Formula & Space group & System & Functional & Result \\
\hline
SrAg$_{2}$GaSn & Immm & - & ML-r2SCAN & Poisson ratio 0.341 \\
ZnI$_{2}$ & Ibam & absolute temperature 300 K & ML-r²SCAN+rVV10 & lattice thermal conductivity in 100 nm grains 0.66 W/(m K) \\
K$_{2}$GeI$_{2}$Cl$_{2}$ & I4/mmm & - & ML-r²SCAN+SOC & valence spin splitting coefficient α 0.0000 eV Å \\
Ca$_{2}$IrIn & P4/mmm & - & ML-r2SCAN & reflectance (550 nm) 61.3 % \\